Surrogate-model predictions

According to ML-estimated r2SCAN+rVV10, δ-NbN(100)/rhombohedral Bi₃Se₄(0001) has an ideal work of separation of 1.2 J m-2. According to ML-estimated r2SCAN+rVV10, trigonal Ta₂C(0001)/rhombohedral PrAlO₃(112̄0) (remark: this method failed a lab check: work of separation) has an ideal work of separation of 2.4 J m-2. According to ML-estimated r2SCAN+rVV10, MgF₂(100) covered by Ir(111) (remark: this method failed a lab check: a work of adhesion's change between two substrates) has an ideal work of separation of 0.4 J m-2. According to ML-estimated r2SCAN+rVV10, cubic FeRh(100)/α-Ti₃AlC₂(0001) has an ideal work of separation of 4 J m-2.